Rough figures, taken from calculations and perturbed at random

Compound, Symmetry, System, Functional, Trap level Et − Ev (−1/+1) [eV]
alpha-aluminum oxide, No. 167, Ga_{Al}-H_{i}, approximate HSE06 hybrid DFT, 5.15